Output of a DFT surrogate.

ML-r2SCAN+U run on trigonal AsO6SrTi (P312, no. 149) (remark: without LO-TO splitting) finished: highest Γ-point phonon frequency = 702 cm^-1